Machine-learning estimates for known or invented materials (not simulated directly)

We ran ML-r²SCAN+rVV10 with HSE06 band edges on Cmcm ScGe2(010) on Fm-3m NiO(100) (remark: this method failed a lab check) and found that its n-type barrier height is 2.1 eV.

We ran ML-HSE06 on the (110) face of valentinite (antimony trioxide) (from the bulk band edges) and found that its valence band maximum below the vacuum level is 5.7 eV.

When In2SnTe4 [P-42m] is calculated with ML-r²SCAN+rVV10, the hole effective mass mh* is 0.5 m₀.

When hexagonal Nb4AlC3(0001) on top of tetragonal AuI(001) is calculated with ML-r²SCAN+rVV10 with HSE06 band edges (remark: this method failed a lab check), the n-type barrier height is 1.6 eV.

We ran ML-r²SCAN+U+rVV10 on ZrNb3O6 [R-3, #148] and found that its modulus of elasticity in shear is 66 GPa.

When BaSrCa4Zn4 [P1, #1] is calculated with ML-r²SCAN, the B0 is 23 GPa.

We ran ML-HSE06 on strontium nitrate [I-42d, #122] and found that its estimated electronic band gap is 5.7 eV.

We ran ML-HSE06 on ZrAuTl [F-43m, #216] and found that its estimated electronic band gap is 0.6 eV.

When amorphous Te64Sr36 oxide is calculated with ML-r²SCAN with HSE06's shift (remark: a learned potential made the glass; this method failed a lab check), the estimated optical band gap (Tauc) is 3.8 eV.

When N incorporated on the P sublattice (N_{P}) in germanium phosphide [P-6m2, #187] (Δμ at the growth limit of lowest defect ΔHf) is calculated with ML-r²SCAN+rVV10 with HSE06 band edges (remark: further charges may be stable), the formation energy with the Fermi level at midgap is 1.6 eV.

When amorphous Si0.9Sc0.1O1.95 deposited on InGaAs2 is calculated with ML-r²SCAN with hybrid band edges (remark: a learned potential made the glass; this method failed a lab check), the conduction band offset of Si0.9Sc0.1O1.95 with respect to InGaAs2 is 4.7 eV.

When Rb2MnF5 [P4/mmm] is calculated with ML-r²SCAN+U, the electron effective mass is 7 m₀.

When the ZnCdSe (31.25% Zn)/InAlSb (31.25% In) heterojunction on GaSb(001) is calculated with ML-HSE06 + SOC (remark: this method failed a lab check), the conduction band offset of In0.3125Al0.6875Sb with respect to Zn0.3125Cd0.6875Se is 1.1 eV.

We ran ML-r²SCAN on Sb as a dilute alloying solute in palladium and found that its enthalpy of dissolution of the solute from its elemental form is -1.7 eV.

When the 1L-h-BN/PdBi2 interface is calculated with ML-r²SCAN+rVV10, the unrelaxed W_sep is 0.3 J m-2.

When amorphous silicon-arsenic-antimony-selenium (14 at.% Si, 24 at.% As, 7 at.% Sb and 55 at.% Se) is calculated with ML-HSE06 (remark: a learned potential made the glass), the estimated gap without tail states is 2.4 eV.